These calculated values have been blurred a little, so none is exact

| Compound | Space group | System | Theory | Remark | Result |
|---|---|---|---|---|---|
| disilicon dinitride oxide (Si2N2O) | Cmc21, orthorhombic | pair made of aluminum replacing silicon and fluorine replacing oxygen | approximate HSE06 | - | binding energy (positive if they attract) (Al_Si(-1) + F_O(+1) → Al_Si–F_O(0)) 1.55 eV |
| 4H-carborundum | - | pair made of nitrogen replacing carbon and a nitrogen interstitial | approximate HSE06 | N_i can rearrange into a lower defect | binding energy (positive if they attract) (N_C(+1) + N_i(-1) → N_C–N_i(0)) 1.17 eV |
| alpha-quartz silicon(IV) oxide | P3221, trigonal | pair made of zirconium replacing silicon and the oxygen vacancy | approximate HSE06 | Zr_Si–v_O(+2) may not be converged | binding energy (positive if they attract) (Zr_Si(0) + v_O(+2) → Zr_Si–v_O(+2)) 1.97 eV |
| ferroelectric orthorhombic hafnium dioxide | - | pair made of titanium replacing hafnium and an oxygen self-interstitial | approximate HSE06 | - | binding energy (positive if they attract) (Ti_Hf(-2) + O_i(-2) → Ti_Hf–O_i(-4)) -0.32 eV |
| elemental silicon-I | - | pair made of substitutional bismuth and a silicon self-interstitial | approximate HSE06 | - | binding energy (positive if they attract) (Fermi level at the conduction band's bottom) 0.68 eV |
| wurtzite aluminium nitride | P63mc, hexagonal | pair made of silicon replacing aluminum and zinc replacing aluminum | approximate HSE06 | - | binding energy (positive if they attract) (Fermi level at the conduction band's bottom) 0.59 eV |
| A-type lanthanum(III) oxide | - | pair made of nitrogen replacing oxygen and zirconium replacing lanthanum | approximate HSE06 | the host may rearrange around N_O–Zr_La(+6); N_O–Zr_La(+6) may not be converged; the host may rearrange around N_O(+5); N_O(+5) may not be converged | binding energy (positive if they attract) (N_O(+5) + Zr_La(+1) → N_O–Zr_La(+6)) 0.45 eV |
| wurtzite zinc monoxide | - | pair made of the zinc vacancy and a hydrogen interstitial | approximate HSE06 | - | binding energy (positive if they attract) (v_Zn(-2) + H_i(+1) → v_Zn–H_i(-1)) 2.55 eV |
| beta-Si3N4 | P63/m | C on N's site next to Hf on Si's site | approximate HSE06 | some electrons of C_N–Hf_Si(-2) may be the host's own | binding energy (positive if they attract) (C_N(-1) + Hf_Si(-1) → C_N–Hf_Si(-2)) -1.03 eV |
| diamond-cubic germanium | Fd-3m, cubic | pair made of substitutional gallium and substitutional silicon | approximate HSE06 | - | binding energy (positive if they attract) (Ga_Ge(-1) + Si_Ge(0) → Ga_Ge–Si_Ge(-1)) -0.44 eV |
| monoclinic ZrO2 | P21/c | Mg on Zr's site next to a vacancy of O | approximate HSE06 | - | binding energy (positive if they attract) (Fermi level at the conduction band's bottom) 0.12 eV |
| cubic scandium(III) oxide | - | pair made of silicon replacing scandium and zirconium replacing scandium | approximate HSE06 | - | binding energy (positive if they attract) (Si_Sc(-1) + Zr_Sc(0) → Si_Sc–Zr_Sc(-1)) 0.36 eV |
| rhombohedral lanthanum aluminum oxide | R-3c, rhombohedral | pair made of fluorine replacing oxygen and the oxygen vacancy | approximate HSE06 | - | binding energy (positive if they attract) (Fermi level at the valence band's top) 0.23 eV |
| wurtzite gallium mononitride | - | pair made of arsenic replacing nitrogen and tin replacing gallium | approximate HSE06 | - | binding energy (positive if they attract) (between neutral defects) -0.05 eV |
| α-Al2O3 | R-3c | La on Al's site next to interstitial O | approximate HSE06 | - | binding energy (positive if they attract) (La_Al(+1) + O_i(+1) → La_Al–O_i(+2)) 0.78 eV |
| 2H-molybdenum(IV) sulfide | - | pair made of the molybdenum vacancy and a hydrogen interstitial | approximate HSE06 | - | binding energy (positive if they attract) (v_Mo(-2) + H_i(0) → v_Mo–H_i(-2)) 2.17 eV |
| zircon-type ZrSiO4 | - | pair made of nitrogen replacing oxygen and nitrogen replacing oxygen | approximate HSE06 | - | binding energy (positive if they attract) (N_O(0) + N_O(0) → N_O–N_O(0)) 1.35 eV |
| C | Fd-3m | B on C's site next to a vacancy of C | approximate HSE06 | - | binding energy (positive if they attract) (B_C(-1) + v_C(+2) → B_C–v_C(+1)) 3.34 eV |
| hafnium zirconate (HfZrO4) | Pc, monoclinic | pair made of tantalum replacing hafnium and yttrium replacing zirconium, ordered alloy | approximate HSE06 | - | binding energy (positive if they attract) (Ta_Hf(+1) + Y_Zr(-1) → Ta_Hf–Y_Zr(0)) 0.65 eV |
| zinc-blende ZnSe | F-43m | In on Zn's site next to interstitial H | approximate HSE06 | - | binding energy (positive if they attract) (In_Zn(+1) + H_i(+1) → In_Zn–H_i(+2)) -0.32 eV |
| zinc-blende aluminium arsenide | - | pair made of tellurium replacing arsenic and the aluminum vacancy | approximate HSE06 | v_Al can rearrange into a lower defect | binding energy (positive if they attract) (Fermi level at mid-gap) 1.56 eV |